Cs3Li2InS4 (P21/c), temperature: 300 by ML-r2SCAN+rVV10 -> mean lattice thermal conductivity with one isotope of each element at 300 K by the Boltzmann equation in r2SCAN 0.57 W/(m K)
CuScTeS4 (Imma), at 300 K by ML-r²SCAN -> isotopically pure lattice thermal conductivity 2.76 W/(m K)
BaF2 (P42/mnm), at 300 K by ML-r2SCAN+U -> isotopically pure lattice thermal conductivity 3.7 W/(m K)
C4H6AgN3O5 (Pnma), at 300 K by ML-r²SCAN -> isotopically pure lattice thermal conductivity 0.94 W/(m K)
orthorhombic La4Ca3O12 (Pbca), T/K = 300 by ML-r²SCAN -> isotopically pure lattice thermal conductivity 2.23 W/(m K)
LiBa2GaTe4 (I-42m) by ML-r2SCAN+rVV10 -> mean lattice thermal conductivity with one isotope of each element at 300 K by the Boltzmann equation in r2SCAN 1.33 W/(m K)
orthorhombic LS2 (Aem2), T/K = 300 by ML-r²SCAN -> isotopically pure lattice thermal conductivity 11.4 W/(m K)
tetragonal copper aluminium disulphide (I-42d), temperature: 300 by ML-r²SCAN -> mean lattice thermal conductivity with one isotope of each element at 300 K by the Boltzmann equation in r2SCAN 7.4 W/(m K)
trigonal NaSnMg6S8 (P-3m1), temperature: 300 by ML-r²SCAN -> mean lattice thermal conductivity with one isotope of each element at 300 K by the Boltzmann equation in r2SCAN 4.6 W/(m K)
tetragonal AgNbZnSnSe4 (I-4), T/K = 300 by ML-r2SCAN+rVV10 -> isotopically pure lattice thermal conductivity 0.65 W/(m K)
TiZr3O8 (P1) by ML-r²SCAN -> mean lattice thermal conductivity with one isotope of each element at 300 K by the Boltzmann equation in r2SCAN 5.0 W/(m K)
rhombohedral nickel dichloride (R-3m), T/K = 300 by ML-r2SCAN+U+rVV10 -> isotopically pure lattice thermal conductivity 11.7 W/(m K)
orthorhombic ZrSn2OsSeS3 (Pmn2_1), temperature: 300 by ML-r²SCAN -> mean lattice thermal conductivity with one isotope of each element at 300 K by the Boltzmann equation in r2SCAN 2.74 W/(m K)
orthorhombic TiZn5RuO9 (Imma), T/K = 300 by ML-r²SCAN -> isotopically pure lattice thermal conductivity 7.4 W/(m K)
orthorhombic MgAc4O7 (Pmn2_1), T/K = 300 by ML-r²SCAN -> isotopically pure lattice thermal conductivity 1.92 W/(m K)
rhombohedral Cu3Ag3Nb2Se8 (R3m), temperature: 300 by ML-r²SCAN -> mean lattice thermal conductivity with one isotope of each element at 300 K by the Boltzmann equation in r2SCAN 1.46 W/(m K)